Approximate values: calculated results with some random noise added.

According to approximate r2SCAN, the relative solute energy in bulk Si0.5Ge0.5 (solute in bulk Si taken as zero) for Na (interstitial) at the boundary between the Si0.5Ge0.5 layer and the underlying Si(110) (sheet concentration of 1.19×10¹⁴ atoms/cm²) (remark: the alloy is an ordered stand-in) equals about -0.17 eV.
[approximate r2SCAN] The migration energy barrier along the [0 0 1] direction for O(i) diffusion in WC-type NTa (remark: In r2SCAN a form with the displaced host atom further from the guest, or the host further rearranged, lies up to 2.0 eV below the lowest compact form) is about 3.90 eV.
Within the approximate HSE06 approximation, the E_b for Fermi level at the valence band maximum (isolated defects minus complex) for substitutional B on the C site paired with substitutional P on the Si site in 3C-CSi (F-43m) takes the value 0.32 eV.
Approximate HSE06 puts the (2+/+) CTL above the VBM for substitutional Ti on the Hf site paired with a N interstitial in baddeleyite-type HfO2 (remark: Ti_Hf–N_i can rearrange into a lower defect) at 2.29 eV.
In approximate HSE06, the E_b for neutral defects (isolated defects minus complex) associated with interstitial H next to interstitial N in diamond cubic Si (Fd-3m) is about 2.62 eV.
The approximate HSE06 data give the (+/-) CTL above the VBM for substitutional Li on the Zn site paired with a vacant O site in OZn as about 2.16 eV.
